Within ML-r2SCAN meta-GGA, ErBi(InO3)2 in P42/nmc is found to have a valence-band separation Ev1 − Ev2 of 0.078 eV.
La2BiH3 in C2/m was studied in ML-r2SCAN meta-GGA, where its valence-band separation Ev1 − Ev2 equals 0.033 eV.
ordered SrIn0.5Al0.5F4 in C2/m was studied in ML-r2SCAN meta-GGA, where its valence-band separation Ev1 − Ev2 equals 2.185 eV.
K4Rb3Na4TlP4O12 in R3m was studied in ML-r2SCAN+rVV10, where its valence-band separation Ev1 − Ev2 equals 0.393 eV.
Within ML-r2SCAN+rVV10, Li6La3Sc3Be2ZnTe15 in P-1 is found to have a valence-band separation Ev1 − Ev2 of 0.027 eV.
Within ML-r2SCAN meta-GGA, Hg5Ti2N6 in C2/c is found to have a valence-band separation Ev1 − Ev2 of 0.046 eV.
Na2MgPb2S6 in C2/m was studied in ML-r2SCAN meta-GGA, where its valence-band separation Ev1 − Ev2 equals 0.019 eV.
Within ML-r2SCAN meta-GGA, KHGe4O4Br2 in P1 is found to have a valence-band separation Ev1 − Ev2 of 0.587 eV.